# Surrogate-model predictions (not calculations)

compound & space group & system & functional & remark & result \\
\hline
tantalum diboride (10$\bar{1}$2) contact on Cu$_2$CdSiTe$_4$(001) & - & - & ML-r2SCAN+rVV10 with HSE06 band edges & this method failed a lab check & Φ$_{Bn}$ 0.60 eV \\
tetragonal Sc$_2$HfInC (scandium hafnium indium carbide) & P4/mmm & - & ML-r2SCAN & - & E$_{form}$ -0.72 eV/atom \\
1L-SnS supported on nickel(111) & - & - & ML-r2SCAN+rVV10 & - & unrelaxed interfacial cleavage energy 1.68 J/m² \\
orthorhombic MgPt$_3$O$_6$ (magnesium platinum oxide) & Cmmm & - & ML-r2SCAN, quasi-harmonic to first order & - & r²SCAN orientation-averaged coefficient of linear thermal expansion at 300 K 5.8 ppm/K \\
hexagonal Y$_3$CuAl$_3$Si$_2$ (yttrium copper aluminum silicide) & P$\bar{6}$2m & - & ML-PBEsol & - & electron-phonon resistivity at 300 K 36.2 μΩ cm \\
amorphous SiO$_2$/HfO$_2$ interface modified by an oxide layer of 50 at.% Lu and 50 at.% La on a cation basis & - & - & ML-r2SCAN & a learned potential made the glass; this method failed a lab check; the HfO2 is largely crystalline & threshold voltage shift ΔV$_{th}$ -0.449 V \\
monoclinic PtGaMgTe$_3$ (platinum gallium magnesium telluride) & P2$_1$/m & - & ML-r2SCAN+rVV10 & - & Drude plasma frequency 2.53 eV \\
monoclinic Y$_4$Ac$_2$Rb$_6$Se$_3$S$_9$ & P2 & point defect Sn$_\text{Rb}$ & ML-HSE06 & further charges may be stable & E(+/0) - E$_{VBM}$ 1.77 eV \\
vanadium diboride–SiGe(110) interface & - & - & ML-r2SCAN with HSE06 band edges & this method failed a lab check & Φ$_{Bn}$ 0.65 eV \\
tetragonal ZnBeSe$_2$ (zinc beryllium selenide) & I$\bar{4}$2d & point defect Ni$_\text{Be}$ & ML-r2SCAN with HSE06 band edges & further charges may be stable & E(0/−) - E$_{VBM}$ 2.02 eV \\
sodium(111) on top of copper selenophosphate (010) & - & - & ML-r2SCAN+rVV10 & this method failed a lab check & work of separation 1.19 J/m² \\
monoclinic CsRb$_2$LaF$_6$ (cesium rubidium lanthanum fluoride) & C2/m & - & ML-r2SCAN & - & modulus of rigidity (G) 8.4 GPa \\
trigonal Pt$_2$ZrO$_6$ (platinum zirconium oxide) & P$\bar{3}$1m & - & ML-r2SCAN & - & bulk modulus 229 GPa \\
SrScAlTiO6 & Pc & - & ML-r2SCAN & - & modulus of rigidity (G) 97 GPa \\
As$_{0.78}$Te$_{0.22}$ glass & - & - & ML-r2SCAN+D3 & a learned potential made the glass & predicted energy gap excluding band tails 1.13 eV \\
film of Y$_3$Pd on zirconia & - & - & ML-r2SCAN & a learned potential made the glass & work of separation with slabs frozen at the interface geometry 4.43 J/m² \\
monoclinic Sc$_6$SnS$_5$ (scandium tin sulfide) & C2/m & (100) facet & ML-r2SCAN & - & surface energy 0.61 J/m² \\
Si$_{1-x}$Ge$_x$ (x = 0.5)–Si$_{1-x}$Ge$_x$ (x = 0.9375) heterointerface, strained to Si (110) & - & - & ML-HSE06 + spin-orbit coupling & this method failed a lab check & CBO (Si$_{0.0625}$Ge$_{0.9375}$ relative to Si$_{0.5}$Ge$_{0.5}$) 0.04 eV \\
AuRuF6 & C2/c & - & ML-r2SCAN & - & electron effective mass 6.7 mₑ \\
orthorhombic LiY$_2$CuS$_4$ (lithium yttrium copper sulfide) & Pmc2$_1$ & - & ML-r2SCAN & - & bulk modulus 65 GPa \\
Th3Sc3Zn2Cr2N13 & Pm-3m & - & ML-PBEsol & - & bulk modulus 204 GPa \\
In$_x$Al$_{1-x}$As (x = 0.3125)–Hg$_{0.3125}$Zn$_{0.6875}$Se$_{0.6875}$Te$_{0.3125}$ heterointerface, strained to Cd$_{0.625}$Mg$_{0.375}$S (110) & - & - & ML-HSE06 + spin-orbit coupling & this method failed a lab check & VBO (In$_{0.3125}$Al$_{0.6875}$As relative to Hg$_{0.3125}$Zn$_{0.6875}$Se$_{0.6875}$Te$_{0.3125}$) -0.11 eV \\
cubic Pd$_{13}$Cu$_{19}$ intermetallic & Fm$\bar{3}$m & (111) facet & ML-r2SCAN & - & workfunction 4.82 eV \\
triclinic CaBi$_6$V$_4$O$_{20}$ (calcium bismuth vanadium oxide) & P$\bar{1}$ & point defect Hf$_\text{V}$, in the growth that favours it most & ML-r2SCAN with HSE06 band edges & further charges may be stable & defect formation energy at mid-gap 0.89 eV \\
Nb2VO4 & C2/m & - & ML-r2SCAN+U+rVV10 & - & E$_{form}$ -2.50 eV/atom \\
Te-doped Ti at 850 K & - & - & ML-r2SCAN & - & intergranular segregation free energy -0.44 eV \\
triclinic HZO(101) [baddeleyite (-101)]/Ca$_3$BiN(100), lattice match 2 & - & - & ML-r2SCAN+rVV10 with HSE06 band edges & - & VBO (HfZrO$_4$ relative to Ca$_3$BiN) -4.51 eV \\
platinum(100) on top of YCu$_5$(0001), lattice match 3 & - & - & ML-r2SCAN+rVV10 & this method failed a lab check & work of separation 4.80 J/m² \\
ScMnSe & P4/nmm & - & ML-r2SCAN & - & bulk modulus 70 GPa \\
monoclinic In$_4$AlN$_5$ (indium aluminum nitride) & P2$_1$ & (201) facet & ML-r2SCAN+rVV10 & - & ionisation energy 5.41 eV \\
Sr2AuSb & Fm-3m & (331) surface & ML-r2SCAN & - & ionisation energy 3.15 eV \\
monoclinic AgAsS$_4$ & C2/c & - & ML-r2SCAN+rVV10 & without LO-TO splitting & highest Γ-point phonon frequency 450 cm-1 \\